Machine-learning estimates, not calculations

Within estimated DFT-HSE06, a nearest-neighbor Cd$_\text{Zn}$–Fe$_\text{In}$ pair in monoclinic InGaZnO$_4$ (indium gallium zinc oxide) (P2/m) (alloy with ordered site occupancy) (remark: shallow levels aren't counted) is found to have a trap level E$_t$ − E$_v$ (+2/+1) of 0.04 eV.

Within ML-estimated DFT-HSE06, a nearest-neighbor C$_\text{O}$–Ca$_\text{Ge}$ pair in rutile germanium oxide (P4$_2$/mnm) is found to have a pair binding energy ((C$_\text{O}$-Ca$_\text{Ge}$)$^{0}$ formed from C$_\text{O}^{+2}$ + Ca$_\text{Ge}^{-2}$, positive = bound) of 2.55 eV.

A nearest-neighbor Sb$_\text{Ga}$–Zr$_\text{Ga}$ pair in 3C-gallium monophosphide was studied in estimated DFT-HSE06, where its pair binding energy ((Sb$_\text{Ga}$-Zr$_\text{Ga}$)$^{+3}$ formed from Sb$_\text{Ga}^{+2}$ + Zr$_\text{Ga}^{+1}$, positive = bound) equals -0.61 eV.

A nearest-neighbor Sb$_\text{Si}$–Li$_\text{i}$ pair in c-elemental silicon was studied in surrogate DFT-HSE06, where its pair binding energy ((Sb$_\text{Si}$-Li$_\text{i}$)$^{+2}$ formed from Sb$_\text{Si}^{+1}$ + Li$_\text{i}^{+1}$, positive = bound) equals -0.4 eV.

A nearest-neighbor Ga$_\text{P}$–Cl$_\text{i}$ pair in zincblende indium monophosphide (F-43m) was studied in ML-estimated DFT-HSE06, where its pair binding energy (neutral defects, positive = bound) equals 1.12 eV.

La on Ga's site next to Si on Ga's site in wurtzite GaN (P63mc) was studied in estimated DFT-HSE06, where its pair binding energy (E$_F$ at the VBM, positive = bound) equals 0.02 eV.

Within surrogate DFT-HSE06, a nearest-neighbor Zr$_\text{La}$–Mn$_\text{i}$ pair in hexagonal lanthanum(III) oxide is found to have a pair binding energy ((Zr$_\text{La}$-Mn$_\text{i}$)$^{0}$ formed from Zr$_\text{La}^{+1}$ + Mn$_\text{i}^{-1}$, positive = bound) of 0.83 eV.

Within surrogate DFT-HSE06, a nearest-neighbor Ga$_\text{Ge}$–Cr$_\text{i}$ pair in diamond-cubic germanium is found to have a pair binding energy ((Ga$_\text{Ge}$-Cr$_\text{i}$)$^{+1}$ formed from Ga$_\text{Ge}^{-1}$ + Cr$_\text{i}^{+2}$, positive = bound) of 0.81 eV.

Within ML-predicted DFT-HSE06, Au migration by the interstitial mechanism in HfSiO4 (I41/amd) (zircon-type, charge +2) is found to have a migration barrier of 0.59 eV.

Migration of the manganese interstitial in rutile titanium(IV) oxide (2+ charge state) was studied in ML-DFT-HSE06, where its migration barrier equals 1.1 eV.

Within estimated DFT-HSE06, a nearest-neighbor C$_\text{Zr}$–C$_\text{Zr}$ pair in m-zirconium oxide (remark: shallow levels aren't counted) is found to have a trap level E$_t$ − E$_v$ (+1/0) of 1.09 eV.

A nearest-neighbor Ag$_\text{Si}$–Cu$_\text{i}$ pair in 4H-carborundum was studied in surrogate DFT-HSE06 (remark: shallow levels aren't counted), where its trap level E$_t$ − E$_v$ (0/-1) equals 1.14 eV.

A nearest-neighbor Be$_\text{Ga}$–Co$_\text{i}$ pair in CuAu-type In$_{0.5}$Ga$_{0.5}$As (alloy with ordered site occupancy) was studied in estimated DFT-HSE06, where its pair binding energy (neutral defects, positive = bound) equals 1.14 eV.

A nearest-neighbor Be$_\text{In}$–Nb$_\text{In}$ pair in c-indium sesquioxide was studied in surrogate DFT-HSE06, where its pair binding energy (neutral defects, positive = bound) equals 2.49 eV.

Within ML-DFT-HSE06, a nearest-neighbor As$_\text{C}$–Mn$_\text{i}$ pair in cubic diamond (carbon) is found to have a pair binding energy ((As$_\text{C}$-Mn$_\text{i}$)$^{-1}$ formed from As$_\text{C}^{0}$ + Mn$_\text{i}^{-1}$, positive = bound) of 2.24 eV.

Vacancy-assisted diffusion of substitutional arsenic on oxygen sites in zircon-type ZrSiO$_4$ (1+ charge state) was studied in ML-DFT-r2SCAN, where its migration barrier equals 2.69 eV.

Within estimated DFT-HSE06, a nearest-neighbor Cu$_\text{Al}$–Be$_\text{i}$ pair in alpha-aluminium oxide (R-3c) is found to have a pair binding energy ((Cu$_\text{Al}$-Be$_\text{i}$)$^{+2}$ formed from Cu$_\text{Al}^{0}$ + Be$_\text{i}^{+2}$, positive = bound) of 0.73 eV.

Within ML-estimated DFT-HSE06, a nearest-neighbor As$_\text{Mo}$–N$_\text{S}$ pair in molybdenite (molybdenum(IV) sulfide) (P6$_3$/mmc) (remark: shallow levels aren't counted) is found to have a trap level E$_t$ − E$_v$ (0/-2) of 0.81 eV.

Vanadium migration by the interstitial mechanism in AlAs (F-43m) (zinc-blende, charge 0) was studied in surrogate DFT-r2SCAN, where its migration barrier equals 1.49 eV.

Within ML-estimated DFT-HSE06, a nearest-neighbor Sc$_\text{Hf}$–Ta$_\text{Hf}$ pair in o-hafnium dioxide (Pca2$_1$) (remark: shallow levels aren't counted) is found to have a trap level E$_t$ − E$_v$ (0/-1) of 4.85 eV.

Within ML-predicted DFT-HSE06, a nearest-neighbor Ca$_\text{Sn}$–N$_\text{O}$ pair in rutile tin(IV) oxide (P4$_2$/mnm) (remark: shallow levels aren't counted) is found to have a trap level E$_t$ − E$_v$ (+1/-2) of 1.97 eV.

Within ML-estimated DFT-r2SCAN, migration of the tantalum interstitial in zincblende gallium(III) antimonide (2+ charge state) is found to have a migration barrier of 1.57 eV.

A nearest-neighbor Cu$_\text{Si}$–Ge$_\text{Si}$ pair in alpha-quartz silicon(IV) oxide (P3$_2$21) was studied in ML-DFT-HSE06 (remark: shallow levels aren't counted), where its trap level E$_t$ − E$_v$ (-2/-3) equals 4.96 eV.

Ga on Zn's site next to Se on O's site in wurtzite ZnO (P63mc) was studied in surrogate DFT-HSE06, where its pair binding energy ((Ga$_\text{Zn}$-Se$_\text{O}$)$^{+1}$ formed from Ga$_\text{Zn}^{+1}$ + Se$_\text{O}^{0}$, positive = bound) equals -0.05 eV.

A nearest-neighbor Cl$_\text{S}$–Si$_\text{S}$ pair in zincblende zinc(II) sulfide was studied in ML-estimated DFT-HSE06, where its pair binding energy ((Cl$_\text{S}$-Si$_\text{S}$)$^{-1}$ formed from Cl$_\text{S}^{+1}$ + Si$_\text{S}^{-2}$, positive = bound) equals 0.96 eV.

Migration of the palladium interstitial in β-trisilicon tetranitride (1+ charge state) was studied in surrogate DFT-r2SCAN, where its migration barrier equals 0.29 eV.

Within ML-DFT-HSE06, a nearest-neighbor In$_\text{W}$–Fe$_\text{i}$ pair in 2H-tungsten(IV) sulfide (remark: shallow levels aren't counted) is found to have a trap level E$_t$ − E$_v$ (0/-1) of 0.92 eV.

Within estimated DFT-r2SCAN, vacancy-assisted diffusion of substitutional zinc on silicon sites in orthorhombic nickel monosilicide is found to have a migration barrier of 1.72 eV.

Zn migration by the interstitial mechanism in Cu2O (Pn-3m) (cuprite, charge 0) was studied in surrogate DFT-r2SCAN, where its migration barrier equals 0.27 eV.

K on Sc's site next to Si on O's site in cubic Sc2O3 (Ia-3) was studied in surrogate DFT-HSE06 (remark: shallow levels aren't counted), where its trap level E$_t$ − E$_v$ (+4/+2) equals 2.55 eV.

Within estimated DFT-HSE06, a nearest-neighbor Be$_\text{B}$–I$_\text{N}$ pair in hexagonal boron nitride is found to have a pair binding energy (E$_F$ at the VBM, positive = bound) of 2.52 eV.

A nearest-neighbor C$_\text{F}$–H$_\text{i}$ pair in cubic CaF$_2$ (calcium difluoride) (Fm-3m) was studied in surrogate DFT-HSE06, where its pair binding energy ((C$_\text{F}$-H$_\text{i}$)$^{0}$ formed from C$_\text{F}^{-1}$ + H$_\text{i}^{+1}$, positive = bound) equals 3.42 eV.